1. monoclinic C$_{5}$H$_{8}$AgBrN$_{2}$ in C2/m: ML-r²SCAN+rVV10 energy separation between the two highest valence bands 0.19 eV
2. monoclinic K(TeO$_{3}$)F in P2$_{1}$/m: ML-DFT (r2SCAN) energy separation between the two highest valence bands 0.00 eV
3. orthorhombic CaYAgSe$_{3}$ in Cmcm: ML-r²SCAN+rVV10 energy separation between the two highest valence bands 0.02 eV
4. monoclinic NaSbBr$_{4}$ in C2/c: ML-r²SCAN+rVV10 energy separation between the two highest valence bands 0.02 eV
5. monoclinic Li$_{3}$ErV$_{2}$O$_{8}$ in P2$_{1}$/c: ML-DFT (r2SCAN) energy separation between the two highest valence bands 0.00 eV
6. tetragonal CsLi$_{2}$BAs$_{2}$ in I4/mmm: ML-DFT (r2SCAN) energy separation between the two highest valence bands 0.06 eV
7. AsSe in Pbcn: ML-r²SCAN+rVV10 energy separation between the two highest valence bands 0.01 eV
8. monoclinic ordered Ba$_{2}$AuSb$_{0.5}$P$_{0.5}$ in P2/m: ML-r²SCAN+rVV10 energy separation between the two highest valence bands 0.06 eV
9. orthorhombic Na$_{2}$LuMoO$_{4}$(TaO$_{4}$) in Ibca: ML-DFT (r2SCAN) energy separation between the two highest valence bands 0.00 eV
10. rhombohedral ordered Ga$_{0.5}$Sc$_{0.5}$N in R$\bar{3}$m: ML-DFT (r2SCAN) energy separation between the two highest valence bands 0.00 eV
11. orthorhombic MgBeH$_{4}$ in Pnma: ML-DFT (r2SCAN) energy separation between the two highest valence bands 0.01 eV
12. Sc3AsO7 in C2221: ML-DFT (r2SCAN) energy separation between the two highest valence bands 0.25 eV